README: all listed values are machine-learned estimates of what the stated method would give and should not be cited as calculations or measurements. Some random noise has been added.

Density functional theory with ML-HSE06 puts the neutral-pair binding energy for an extra Sc atom on the monolayer and substitutional O on the Se site on neighbouring sites in monolayer WSe2 at 2.0 eV.
With the ML-HSE06 functional, the neutral-pair binding energy (positive when the pair is more stable than its separate neutral parts) for Cu at an interstitial site taken up by the Ge vacancy in rutile GeO2 works out to 8.8 eV.
As for the P-on-Se substitution adjacent to an added Cl atom on top of the layer in monolayer MoSe2, the pair stabilization energy (energy saved by combining two neutral defects into a neutral complex) with ML-HSE06 comes out at about 1.6 eV.
According to ML-HSE06, the pair binding energy for the As-on-Te substitution immediately neighbouring interstitial Ni in zinc-blende CdTe (remark: all defects neutral) equals 1.5 eV.
Note that the ML-HSE06 binding energy (drop in energy from two distant neutral defects to one neutral pair) for the first-neighbour pair formed by the Si vacancy and Ru on the Si sublattice in 3C-SiC is 1.1 eV.
ML-HSE06 predicts the neutral-pair binding energy for P substituting for Te next to Y at a site normally held by Zn in zinc-blende ZnTe to be 2.0 eV.
